Estimates from a network trained on simulations for materials that may not exist (not calculations)

[ML-r²SCAN+rVV10] orthorhombic In₄Al₆Ra₅Se₂₀ (space group #42): electron effective mass = 0.35 m_e
[ML-r²SCAN, quasi-harmonic to first order] hexagonal Ag₃Ni (space group #194): mean linear thermal expansion at 300 K by r2SCAN = 18.2 10⁻⁶/K
[ML-HSE06 hybrid DFT] orthorhombic FeGdON (space group #29), Gd antisite on the Fe site (GdFe) (remark: further charges may be stable): transition level above valence band (+1/0) = 1.21 eV
[ML-r²SCAN+rVV10] Fm-3m Ni(100) on I4/mcm TiSb2(112) (remark: this method failed a lab check): work of separation = 3.22 J/m²
[ML-r²SCAN+rVV10 with HSE06 band edges] TiC(100) contact to TcP₃(100) (remark: this method failed a lab check): electron barrier = 0.11 eV
[ML-DFT (PBEsol)] orthorhombic IrPt₂ (space group #71): resistivity at 300 K = 10.2 μΩ cm
[ML-r²SCAN+rVV10] melt-quenched amorphous Si₀.₆₄W₀.₃₆O₀.₉₄₄N₀.₉₄₄ (remark: a learned potential made the glass): formation energy = -1.72 eV/atom
[ML-HSE06 + SOC] In0.375Al0.625Sb/In0.5625Ga0.4375As0.625Sb0.375 on InAs0.5625Sb0.4375(001) (remark: this method failed a lab check): hole barrier from the first layer into the second = -0.14 eV
[ML-r2SCAN meta-GGA] CuIn3Si2 (space group P2/m): predicted band gap = 0.00 eV
[ML-r2SCAN meta-GGA] YAgF4 (space group Cm): electron effective mass = 0.66 m_e
[ML-r²SCAN+rVV10] melt-quenched amorphous (In₂O₃)₀.₄₆₃(Al₂O₃)₀.₁₉(SnO₂)₀.₃₄₇ (remark: a learned potential made the glass): density = 6.13 g/cm³
[ML-HSE06 + SOC] Hg0.6875Cd0.3125Te/In0.6875Al0.125Ga0.1875As0.5P0.5 on CdSe(001) (remark: this method failed a lab check): hole barrier from the first layer into the second = 0.57 eV